Predictions of a model fitted to DFT for possibly hypothetical materials (not calculations):

compound  functional  remark  total dielectric constant (electronic + ionic)
a-As-Se-Sr (28 at.% Se and 24 at.% Sr, balance As)  ML-r2SCAN  a learned potential made the glass  15.3
a-Si₃₂.₁Ca₈.₅O₃₂.₇N₂₆.₇  ML-r2SCAN  a learned potential made the glass  8.2
amorphous aluminum tungsten hafnium oxide (Al₀.₄₃W₀.₃₄Hf₀.₂₃O₂.₁₂₅)  ML-r2SCAN  a learned potential made the glass  10.3
amorphous indium tin zirconium oxide (In₀.₅₁Sn₀.₂₈Zr₀.₂₁O₁.₇₄₅)  ML-r2SCAN  a learned potential made the glass  17.1
amorphous aluminum hafnium niobium tantalum oxide (Al₀.₃₄Hf₀.₃₁Nb₀.₂₄Ta₀.₁₁O₂.₀₀₅)  ML-r2SCAN  a learned potential made the glass  15.9
amorphous tantalum gallium lanthanum oxide (Ta₀.₅Ga₀.₄₃La₀.₀₇O₂)  ML-r2SCAN  a learned potential made the glass  14.7
a-As-S-Ge-P (20 at.% S, 19 at.% Ge and 3 at.% P, balance As)  ML-r2SCAN  a learned potential made the glass  14.9
amorphous silicon hafnium strontium phosphorus oxide (Si₀.₄Hf₀.₂₄Sr₀.₂₁P₀.₁₅O₁.₈₆₅)  ML-r2SCAN  a learned potential made the glass  8.3